Estimated by a model fitted to DFT

formula & theory & remark & work of separation [J/m2] \\
\hline
cubic KZnF3(100) on cubic CdS(100) & ML-r2SCAN+rVV10 & - & 0.9 \\
tetragonal Co2B(110) on tetragonal Ba2ZrO4(001) & ML-r2SCAN+rVV10 & this method failed a lab check: work of separation & 1 \\
Ti(0001) on top of molybdenum disilicide-structured WSi2(101) & ML-r2SCAN+rVV10 & this method has passed no lab check, and failed one on pairs that react & 4.5 \\
tetragonal Hf2Si(101) on cubic LaMg2(110) & ML-r2SCAN+rVV10 & - & 2.3 \\
cubic SrHg(100) on cubic LaRu2(100) & ML-r2SCAN+rVV10 & - & 2.3 \\
tetragonal ZnSnP2(100) on cubic SrTiO3(110) & ML-r2SCAN+rVV10 & - & 0.7 \\
orthorhombic AuSn4(001) on hexagonal Ti(0001) & ML-r2SCAN+rVV10 & - & 3 \\
tetragonal NbPd3(001) on CsCl-type TbZn(100) & ML-r2SCAN+rVV10 & - & 3.8 \\
tetragonal SrNb4O6(001) on bcc Cs(100) & ML-r2SCAN+rVV10 & - & 1.2 \\
tetragonal FePt(001) on orthorhombic YCuS2(100) & ML-r2SCAN+rVV10 & this method failed a lab check: work of separation & 2 \\
Fddd TiGe2(001) on Fm-3m K2Te(111) & ML-r2SCAN+rVV10 & this method failed a lab check: work of separation & 0.4 \\
P63/mmc TiSe(10-10) on I4/mcm Ir3Si(110) & ML-r2SCAN+rVV10 & - & 3.8 \\
tetragonal Nb3Si2(111) on trigonal HfS2(0001) & ML-r2SCAN+rVV10 & this method failed a lab check: work of separation & 1.2 \\
Cu(001) on top of M′-fergusonite-structured YTaO4(010) & ML-r2SCAN+rVV10 & this method failed a lab check: a work of adhesion's change between two substrates & 0.9 \\
Cmcm NiB(010) on Fm-3m BaS(100) & ML-r2SCAN+rVV10 & this method failed a lab check: work of separation & 0.7 \\
Cmc21 Si2N2O(110) on P-3m1 CaMg2Bi2(0001) & ML-r2SCAN+rVV10 & - & 1.3 \\